Machine-learning estimates, not calculations

crystal	method	remark	work of separation W_sep [J m⁻²]
P63/mcm Zr5Si3(10-10) on Immm K2PtS2(001)	ML-estimated r²SCAN+rVV10	this method failed a lab check: work of separation	0.43
film of bcc Cr (110) on Cu3Au-type NbIr3 (100)	ML-estimated r²SCAN+rVV10	-	5.42